Estimated by a model fitted to DFT

Ac(100) [Fm-3m] with a Ta(110) [Im-3m] overlayer
functional: estimated r2SCAN+rVV10
work of separation: 2.4 J/m²

Ir3Si(110) [I4/mcm] with a Fe(110) [Im-3m] overlayer
functional: estimated r2SCAN+rVV10
work of separation: 5.1 J/m²

InGaSb2(001) [P-4m2] [zincblende (100)] with a ZrRu(100) [Pm-3m] overlayer
functional: estimated r2SCAN+rVV10
remark: this method failed a lab check: work of separation
work of separation: 3.8 J/m²

P63/mmc Nb4AlC3(0001) on Fdd2 PdF4(010)
functional: estimated r2SCAN+rVV10
remark: this method failed a lab check: work of separation
work of separation: 7.2 J/m²

Ag2BaS2(0001) [P-3m1] with a TiSi(001) [Pnma] overlayer
functional: estimated r2SCAN+rVV10
remark: this method failed a lab check: work of separation
work of separation: 1.6 J/m²

Ba2ZrS4(001) [I4/mmm] with a ScB2(11-20) [P6/mmm] overlayer
functional: estimated r2SCAN+rVV10
remark: this method failed a lab check: work of separation
work of separation: 1.3 J/m²

ThNi2(0001) [P6/mmm] with a Bi4Se3(0001) [R-3m] overlayer
functional: estimated r2SCAN+rVV10
work of separation: 2.5 J/m²

Cu(110) [Fm-3m] with a Bi2Ir2O7(110) [Fd-3m] overlayer
functional: estimated r2SCAN+rVV10
work of separation: 2.5 J/m²

Cs2PtC2(10-10) [P-3m1] with a Li2PdO2(011) [Immm] overlayer
functional: estimated r2SCAN+rVV10
work of separation: 0.3 J/m²

YPd3(100) [Pm-3m] with a SrHg(100) [Pm-3m] overlayer
functional: estimated r2SCAN+rVV10
work of separation: 2.9 J/m²

NaBr(110) [Fm-3m] with a CaSnO3(01-12) [R-3] overlayer
functional: estimated r2SCAN+rVV10
work of separation: 0.6 J/m²

P-6m2 LiPd(10-11) on R-3m B13C2(0001)
functional: estimated r2SCAN+rVV10
work of separation: 3.5 J/m²

Ca3GeO(110) [Imma] with a ScPO4(100) [I41/amd] overlayer
functional: estimated r2SCAN+rVV10
work of separation: 1.5 J/m²

CuI(10-10) [P63mc] with a SrS(100) [Fm-3m] overlayer
functional: estimated r2SCAN+rVV10
work of separation: 0.5 J/m²

GaN(10−10) with a Sb(0001) overlayer
functional: estimated r2SCAN+rVV10
remark: this method failed its lab check
work of separation: 0.6 J/m²

La2Si2O7(001) [P21/c] with a Ti6O(10-10) [P-31c] overlayer
functional: estimated r2SCAN+rVV10
remark: this method failed a lab check: work of separation
work of separation: 1.8 J/m²

As2Te3(100) [C2/m] with a VB(111) [Cmcm] overlayer
functional: estimated r2SCAN+rVV10
remark: this method failed a lab check: work of separation
work of separation: 1.2 J/m²

PtSb(10-10) [P63/mmc] with a SrNbO3(100) [Pnma] overlayer
functional: estimated r2SCAN+rVV10
work of separation: 1.5 J/m²

Ta3Al2C(110) [P4132] with a Nb3Al2C(110) [P4132] overlayer
functional: estimated r2SCAN+rVV10
work of separation: 6 J/m²

Ag2BaSnS4(100) [I222] with a Ti2AlN(0001) [P63/mmc] overlayer
functional: estimated r2SCAN+rVV10
remark: this method failed a lab check: work of separation
work of separation: 2.9 J/m²

Ta2AlC(0001) [P63/mmc] with a MgCu2(111) [Fd-3m] overlayer
functional: estimated r2SCAN+rVV10
work of separation: 4.3 J/m²

AuBr(001) [P42/ncm] with a Ba2PCl(10-14) [R-3m] overlayer
functional: estimated r2SCAN+rVV10
work of separation: 0.4 J/m²

MoB2(10-14) [R-3m] with a Ni3N(0001) [P6322] overlayer
functional: estimated r2SCAN+rVV10
work of separation: 4.2 J/m²

α-silicon nitride-structured Si3N4(10−10) with an Ag(111) overlayer
functional: estimated r2SCAN+rVV10
remark: this method failed its lab check
work of separation: 1.3 J/m²